* HAlSnS₄ [P4₁22], (1 1 0) face: ML-r2SCAN+rVV10 ionization energy 6.28 eV
* Ho2SiO5 [P21/c], (010) surface: ML-DFT (r2SCAN) (remark: 4f levels left out) ionization energy 6.71 eV
* In₅BiP₄ [I-4], (1 2 0) face: ML-r2SCAN+rVV10 ionization energy 5.06 eV
* Hg₅Al₂Te₈ [I-4m2], (1 1 6) face: ML-r2SCAN+rVV10 ionization energy 5.33 eV
* SnCaCrF₇ [P2₁/c], (1 0 0) face: ML-r2SCAN+U ionization energy 6.57 eV
* BiZrO₄ [P-1], (0 1 -1) face: ML-r2SCAN+rVV10 ionization energy 6.17 eV
* Hg₂P₇I [P2₁/m], (1 0 2) face: ML-DFT (r2SCAN) ionization energy 5.56 eV
* NaPTeO₆ [P-31c], (0001) face: ML-DFT (r2SCAN) ionization energy 6.29 eV
* K₃ICl₂ [P-3m1], (0001) face: ML-r2SCAN+rVV10 ionization energy 6.13 eV
* ScBi₃Se₆ [P2₁/m], (2 0 -1) face: ML-r2SCAN+rVV10 ionization energy 5.08 eV
* BeZrN₂ [I-42d], (1 0 0) face: ML-DFT (r2SCAN) ionization energy 4.14 eV
* Al₂NbO₅ [P-1], (2 -2 1) face: ML-DFT (r2SCAN) ionization energy 4.32 eV
* Ge₅Bi₂S₈ [P-3m1], (0001) face: ML-r2SCAN+rVV10 ionization energy 5.71 eV
* SrGe₆O₁₂ [I4/m], (3 1 0) face: ML-r2SCAN+U ionization energy 6.39 eV
* LiYGeO₄ [P2₁/c], (1 2 -1) face: ML-DFT (r2SCAN) ionization energy 6.57 eV
* Ni3O(OH)4 [Pnma], (210) surface: ML-DFT (r2SCAN) ionization energy 3.82 eV
* Hg₃Sb₂As₄O₁₈ [P2/c], (1 1 1) face: ML-DFT (r2SCAN) ionization energy 7.75 eV
* Ba2MgMn4SeO11 [Pm], (010) surface: ML-r2SCAN+rVV10 ionization energy 4.55 eV
* Cd₁₂H₃₀C₁₈I₅N₅ [P-1], (1 0 0) face: ML-DFT (r2SCAN) ionization energy 5.79 eV
* CaYAgSe₃ [Pnma], (1 0 1) face: ML-DFT (r2SCAN) ionization energy 5.33 eV
* MnCaI₄ [C2/m], (1 0 0) face: ML-r2SCAN+rVV10 ionization energy 6.49 eV
* CdIn₆Br₈ [R-3], (10-11) face: ML-r2SCAN+rVV10 ionization energy 5.69 eV
* Ni₁₁Al₂O₁₄ [P-1], (2 -2 1) face: ML-DFT (r2SCAN) ionization energy 4.77 eV
* Mg₅PtV₁₂O₃₆ [P-1], (1 1 -3) face: ML-DFT (r2SCAN) ionization energy 6.59 eV